Estimates, from a fitted model

The room-temperature ML-estimated volume per atom of orthorhombic NiVSbO6 (space group Pbcn) is 10.70 Å³.

The room-temperature ML-estimated Debye characteristic temperature of Al2Cd0.99Sc0.01Te4 is 194 K.

The room-temperature ML-estimated elastic constant C11 of NaAs4F13 is 25.8 GPa.

The room-temperature ML-estimated band gap of CoSbAs0.98P0.02 is 0.41 eV.

The room-temperature ML-estimated volume per atom of CoCu6Se7 is 20.1 Å³.

The room-temperature ML-estimated band gap of monoclinic K2Zn3O4 (P2/c) is 3.0 eV.

The room-temperature ML-estimated energy of formation of Cs3BeCl5 is -2.19 eV/atom.

The room-temperature ML-estimated Debye characteristic temperature of Ti3Co is 393 K.

The room-temperature ML-estimated band gap of Na7P3S11 is 3.6 eV.

The room-temperature ML-estimated band gap of Er2Ti2S0.07O6.93 is 4.1 eV.

The room-temperature ML-estimated highest zone-center phonon frequency of EuCoO3 is 76.8 meV.

The room-temperature ML-estimated highest zone-center phonon frequency of CsAl2Ga3H8N8 is 354 meV.

The room-temperature ML-estimated electronic permittivity of Al0.12Ga0.38In0.5P0.95As0.05 is 9.

The room-temperature ML-estimated bulk modulus B of Cd2O13 is 16.2 GPa.

The room-temperature ML-estimated band gap of Cr0.76AgBi0.24Se2 is 0.47 eV.

The room-temperature ML-estimated melting point of Yb3Ni3AgPdPt3 is 1455 K.